Properties predicted by machine learning for possibly hypothetical materials:

At the ML-r2SCAN level, tetragonal Ca20 Mg3 Pd2 Sn11 (space group I4/mcm) shows an E-modulus of 63 GPa.